A fitted model's guesses for known or invented materials (not first-principles results).

| formula | space group | system | method | remark | result |
|---|---|---|---|---|---|
| Pd3P4 | Fd-3m | (331) surface | ML-BEEF-vdW, on RPBE's structures | - | BEEF-vdW hydrogen adsorption energy E_ads -0.2 eV |
| Ru in Mo at 900 K | - | - | ML-r2SCAN meta-GGA | - | intergranular segregation free energy -0.9 eV |
| Sb in Ni at 800 K | - | - | ML-r2SCAN meta-GGA | - | intergranular segregation free energy -0.7 eV |
| Al–Sc–O glass (21.2 at.% Al, 18.8 at.% Sc and 60 at.% O) | - | - | ML-r²SCAN with HSE06's shift | a learned potential made the glass; this method failed a lab check | estimated optical band gap (Tauc) 5.7 eV |
| SrCa3Mg8N8 | I4/mcm | - | ML-r2SCAN meta-GGA | - | total (electronic + ionic) dielectric constant 21 |
| tetragonal CsPuO4 | P4/mmm | - | ML-r2SCAN meta-GGA | - | CBM effective mass 2.1 m_0 |
| Zn–Ti–Pb–O glass (19.3 at.% Zn, 18 at.% Ti, 3.7 at.% Pb and 59 at.% O) | - | - | ML-r²SCAN+rVV10 | a learned potential made the glass | formation energy per atom (E_form) -2.5 eV per atom |
| BaHfTi2Al2O10 | P21/m | - | ML-r2SCAN meta-GGA | - | total (electronic + ionic) dielectric constant 18 |
| monoclinic Li5AlTe4 | P21/m | magnesium at the lithium position (Mg_Li), in the growth regime where the defect forms most readily | ML-r²SCAN with HSE06 band edges | further charges may be stable | defect formation energy at mid-gap 0.4 eV |
| rhombohedral Y3Sc3N5O2 | R3m | - | ML-r2SCAN meta-GGA | - | G-modulus 106 GPa |
| monoclinic Al14Co6Pb | C2/m | (001) surface | an ML model of the study of adsorption in HSE06+D4 (starting from r²SCAN's structures) | - | HSE06-D4 Ead of N -0.5 eV |
| B–Mg–Zr–O glass (26.4 at.% B, 12.6 at.% Mg, 2.9 at.% Zr and 58.1 at.% O) | - | - | ML-r2SCAN meta-GGA | a learned potential made the glass | static dielectric constant ε0 6.7 |
| Nb(110) bonded to VC(001) | - | - | ML-r²SCAN+rVV10 | this method failed a lab check | W_sep 4.0 J/m² |
| Si–In–Sr–O glass (23.5 at.% Si, 8.7 at.% In, 4 at.% Sr and 63.9 at.% O) | - | - | ML-r2SCAN meta-GGA | a learned potential made the glass | static dielectric constant ε0 7.3 |
| tetragonal Pd9PtSn2 | P4/mmm | (103) surface | ML-RPBE | - | energy of nitrogen adsorption with the revised Perdew–Burke–Ernzerhof (RPBE) functional 0.7 eV |
| Cu3Sn(001) (Pmmn) on PaN(100) (Fm-3m) | - | - | ML-r²SCAN+rVV10 | this method failed a lab check | W_sep 2.0 J/m² |